Properties predicted by machine learning for materials that may not exist (not simulated directly):

ML-r2SCAN+rVV10 run on monolayer PdSe2/Cu(110) interface finished: unrelaxed work of separation = 1.90 J/m²
ML-r2SCAN+rVV10 run on monolayer InSe/Re(0001) interface finished: unrelaxed work of separation = 2.33 J/m²
ML-r2SCAN+rVV10 run on monolayer InSe on VTe2 finished: unrelaxed work of separation = 0.25 J/m²
ML-r2SCAN+rVV10 run on monolayer GeS/Cu(100) interface finished: unrelaxed work of separation = 1.27 J/m²
ML-r2SCAN+rVV10 run on monolayer GaTe on Ru(0001) finished: unrelaxed work of separation = 1.37 J/m²
ML-r2SCAN+rVV10 run on monolayer Sb2Te3/RhTe2 interface finished: unrelaxed work of separation = 0.35 J/m²
ML-r2SCAN+rVV10 run on monolayer ZrSe2/Re(10-10) interface finished: unrelaxed work of separation = 1.93 J/m²
ML-r2SCAN+rVV10 run on monolayer GeSe/Ru(11-20) interface finished: unrelaxed work of separation = 5.01 J/m²
ML-r2SCAN+rVV10 run on monolayer InSe/HfN(100) interface finished: unrelaxed work of separation = 2.21 J/m²
ML-r2SCAN+rVV10 run on monolayer ZrS2 on VS2 finished: unrelaxed work of separation = 0.25 J/m²
ML-r2SCAN+rVV10 run on monolayer MoSe2 on CuZn(110) finished: unrelaxed work of separation = 0.67 J/m²
ML-r2SCAN+rVV10 run on monolayer ZrSe2 on Tl(0001) finished: unrelaxed work of separation = 0.62 J/m²
ML-r2SCAN+rVV10 run on monolayer PdS2/VS2 interface finished: unrelaxed work of separation = 0.31 J/m²
ML-r2SCAN+rVV10 run on monolayer ZrSe3/Bi(0001) interface finished: unrelaxed work of separation = 0.49 J/m²
ML-r2SCAN+rVV10 run on monolayer α-In2Se3 (tetrahedral In down)/PtTe interface finished: unrelaxed work of separation = 0.30 J/m²
ML-r2SCAN+rVV10 run on monolayer GaS/Ag(110) interface finished: unrelaxed work of separation = 0.50 J/m²